Machine-learning estimates, not calculations

formula & method & work of separation [J m⁻²] \\
\hline
CuRhO$_2$(01$\bar{1}$2) grown on BaGeO$_3$(001) & surrogate r2SCAN+rVV10 & 1.37 \\